Provenance: each value below was estimated by a machine-learned model emulating the named method, and none was calculated or measured. Some random noise has been added.

Next is interstitial Ru complexed with interstitial F in cubic diamond (carbon), where ML-hybrid DFT (HSE06) puts the pair binding energy for neutral defects (positive means attraction) at 4.4 eV.
In the ML-DFT (r2SCAN) description of one Ru atom in an interstitial position at an interface site in the Li/Ge(111) stack (remark: an idealized interface), the segregation energy is -1.7 eV.
For a system consisting of C at a site normally held by Si sitting between the TiNi film and the SiGe(110) surface (remark: an idealized interface), the ML-DFT (r2SCAN) interfacial segregation energy is about -0.9 eV.
For the binding energy of the complex (neutral pair from neutral constituents, > 0 is attractive) of In on Si's site next to interstitial Cu in zinc-blende SiGe (F-43m, an ordered alloy), ML-hybrid DFT (HSE06) yields 1.5 eV.
Turning to the Nb(110)/Ti<sub>2</sub>N(111) (anti-rutile structure) junction incorporating 11.7 atoms/nm² of F (remark: not checked against measurements), the ML-DFT (r2SCAN) interfacial work of separation amounts to 0.9 J/m^2.
Estimated work of separation (relaxed, with the impurity staying on whichever surface gives the lower energy) for Cu(111) in contact with Sc-terminated ScB<sub>2</sub>(0001) (aluminium diboride structure) across an interface containing 7.8 atoms/nm² of H (remark: not checked against measurements) (ML-DFT (r2SCAN)): about 2.1 J/m^2.
The ML-DFT (r2SCAN) value of the bulk-to-interface segregation energy for an interstitial W atom in the interfacial region of Er/Si(001) (remark: an idealized interface) is -1.9 eV.
According to ML-DFT (r2SCAN), the segregation energy per atom (most stable interface position minus a position inside the semiconductor) for an extra O atom between lattice sites at the junction of TiGe<sub>2</sub> (C54) and Si(111) (remark: an idealized interface) equals -0.7 eV.
